ML estimates for real and hypothetical materials (not first-principles results).

| compound | symmetry | functional | result |
|---|---|---|---|
| Sc4Mg5Zr | R-3m | ML-r2SCAN | modulus of elasticity in tension 75 GPa |
| Ca<sub>2</sub>Cu(NbO<sub>4</sub>)<sub>2</sub> | No. 12 | ML-r2SCAN | vibrational free energy at 50 K 65.1 meV atom⁻¹ |
| FeZnSi<sub>7</sub>P<sub>2</sub> | No. 160 | ML-HSE06 | calculated density 3.25 g/cc |
| Sc<sub>8</sub>Ge<sub>8</sub>Ru<sub>7</sub>Rh<sub>5</sub> | No. 67 | ML-r2SCAN | spectral position of the reflectivity minimum 531 nm |
| Ag<sub>2</sub>ZnSnTe<sub>4</sub> | No. 82 | ML-r2SCAN | density-of-states mass m<sub>d</sub>* for holes 0.67 mₑ |
| SrPtGe<sub>2</sub> | No. 71 | ML-r2SCAN | DOS(E<sub>F</sub>) 0.310 per eV per atom |
| Sc12NiAg3Pb | P-6m2 | ML-r2SCAN | longitudinal wave speed c<sub>L</sub> 4.81 km/s |
| CaSb<sub>3</sub>Ga<sub>4</sub> | No. 123 | ML-r2SCAN | imaginary part of the dielectric constant due to interband transitions at 0.5 eV 34.5 |